Surrogate-model predictions

AlInAs$_{2}$(001) [P-4m2] [zincblende (100)] deposited on BN(100) [F-43m] was studied in ML-estimated r2SCAN+rVV10, where its work of interfacial separation equals 1.35 J/m2. Within ML-estimated r2SCAN+rVV10, V$_{2}$AlC(0001) [P6$_{3}$/mmc] deposited on GaN(11-20) [P6$_{3}$mc] (remark: this method failed a lab check: work of separation) is found to have a work of interfacial separation of 3.55 J/m2. Pbam Ru5Si3(100) on Fd-3m Ge(100) was studied in ML-estimated r2SCAN+rVV10 (remark: this method failed a lab check: work of separation), where its work of interfacial separation equals 3.7 J/m2. Pm-3m YPt3(100) on I4/mcm Hf2Si(211) was studied in ML-estimated r2SCAN+rVV10, where its work of interfacial separation equals 5.03 J/m2. YI$_{3}$(0001) [R-3] deposited on GaSe(0001) [P6$_{3}$/mmc] was studied in ML-estimated r2SCAN+rVV10, where its work of interfacial separation equals 0.19 J/m2. Sn(101) [I4$_{1}$/amd] deposited on Ba$_{2}$ZnN$_{2}$(110) [I4/mmm] was studied in ML-estimated r2SCAN+rVV10 (remark: this method failed a lab check: work of separation), where its work of interfacial separation equals 1.01 J/m2. Within ML-estimated r2SCAN+rVV10, LaPt$_{2}$(111) [Fd-3m] deposited on Cs$_{2}$P$_{3}$(001) [Fmmm] (remark: this method failed a lab check: work of separation) is found to have a work of interfacial separation of 0.98 J/m2. Within ML-estimated r2SCAN+rVV10, Mo$_{2}$N(001) [I4$_{1}$/amd] deposited on Ca$_{4}$Al$_{6}$O$_{13}$(100) [I-43m] (remark: this method failed a lab check: work of separation) is found to have a work of interfacial separation of 1.95 J/m2. Within ML-estimated r2SCAN+rVV10, Ni(110) [Fm-3m] deposited on SiO$_{2}$(101) [P4$_{1}$2$_{1}$2] (remark: this method failed a lab check: work of separation) is found to have a work of interfacial separation of 2.2 J/m2. Within ML-estimated r2SCAN+rVV10, Hf$_{5}$Ge$_{3}$(0001) [P6$_{3}$/mcm] deposited on Pt$_{3}$Ge$_{2}$(100) [Pnma] is found to have a work of interfacial separation of 4.43 J/m2. Within ML-estimated r2SCAN+rVV10, SmRh(110) [Pm-3m] deposited on NbAu$_{2}$(10-10) [P6/mmm] is found to have a work of interfacial separation of 3.61 J/m2. Cs$_{2}$S$_{3}$(110) [Cmc2$_{1}$] deposited on RuP$_{2}$(010) [Pnnm] was studied in ML-estimated r2SCAN+rVV10, where its work of interfacial separation equals 0.52 J/m2. Within ML-estimated r2SCAN+rVV10, Si$_{2}$N$_{2}$O(100) [Cmc2$_{1}$] deposited on MgTiO$_{3}$(01-12) [R-3] is found to have a work of interfacial separation of 3.19 J/m2. Within ML-estimated r2SCAN+rVV10, Pb$_{3}$O$_{4}$(100) [Pbam] deposited on InSe(0001) [P-6m2] is found to have a work of interfacial separation of 0.25 J/m2. C2/m Y2Si2O7(110) on I-42d CuBS2(101) was studied in ML-estimated r2SCAN+rVV10, where its work of interfacial separation equals 1.02 J/m2. Pd$_{2}$Ge(10-10) [P-62m] deposited on VRh$_{3}$(100) [Pm-3m] was studied in ML-estimated r2SCAN+rVV10, where its work of interfacial separation equals 4.22 J/m2.